However they are worded, all statements below give machine-learned estimates of the named method's results, not calculations or measurements. Some random noise has been added.

We consider the Cr interstitial at the interface of TiIr on Si(001) (remark: an idealized interface), for which the estimated r2SCAN interface segregation energy (referenced to the dopant inside the semiconductor, negative if the best interface site attracts it) is -2.15 eV.
With exchange and correlation described by estimated HSE06, the defect-pair binding energy (all species neutral, positive for attraction) for Cd occupying one Ge site directly beside Ag at an interstitial site in Ge (Fd-3m) is 1.4 eV.
We report the estimated HSE06 defect binding energy (pair and separate parts all uncharged, positive means bound) for Co at an interstitial site as a nearest neighbour of the Al_i defect in wurtzite AlN as about 0.94 eV.
This section concerns Te on the Si sublattice at the boundary between SiGe(110) and a film of Li (remark: an idealized interface), whose interface segregation energy in estimated r2SCAN is -3.0 eV.
Estimated sequential binding energy (energy with which the preformed neutral cluster holds one further neutral interstitial) for the complex formed when one C atom in an interstitial position joins a vacancy with four P on neighbouring lattice sites in Si (Fd-3m) (estimated HSE06): 1.2 eV.
For a substitutional Br atom and the Zn_Ge substitutional defect on neighbouring sites in germanium, we find the estimated HSE06 binding energy (cost of moving the two defects far apart, all species neutral) to be 2.19 eV.
[estimated r2SCAN] The work of separation (relaxed separated slabs minus the joined interface, per unit area, with the impurity on its preferred side) for an overlayer of Mo(110) on Ta3N5(110) (pseudobrookite structure) with 3/4 ML of S at the buried interface (remark: not checked against measurements) is 0.2 J/m².
The estimated r2SCAN segregation energy (dopant energy at the best interface site minus that inside the semiconductor) for Sn at a site normally held by Si at the interface of Si(111) with an overlayer of YRh (remark: an idealized interface) is -0.6 eV.
Estimated binding energy (cost of moving the two defects far apart, all species neutral) for one Nb atom in place of a host Si atom and the Ru_i defect in adjacent positions in the Si lattice (estimated HSE06): 1.49 eV.
Within the estimated HSE06 approximation, the association energy (energy released on pairing, with all species neutral) for S on the N sublattice directly beside Zn on the B sublattice in BN (P63/mmc) takes the value 6.0 eV.
Turning to Se occupying one Si site where Nb3In meets Si(111) (remark: an idealized interface), the estimated r2SCAN segregation energy per atom (most stable interface position minus a position inside the semiconductor) amounts to about -2.2 eV.
Within estimated r2SCAN, the relaxed separation work for Cu(111) in contact with Nb-ended aluminium diboride-type NbB2(0001) across an interface containing Zr at 13.4 atoms per nm² (remark: not checked against measurements) comes to 2.7 J/m2.
In the estimated r2SCAN+rVV10 description of Sb(0001) on Zr-ended ZrB2(0001) (aluminium diboride structure) with Cr at 1.57 monolayer coverage where the two meet (remark: this method has passed no lab check, and failed one on pairs that react), the relaxed work of separation is about 3.0 J/m².
For the binding energy (separated minus paired, all defects neutral) of the Li-on-Hf substitution with Mg on the Hf sublattice as its nearest neighbour in monoclinic HfO2, estimated HSE06 yields 0.5 eV.
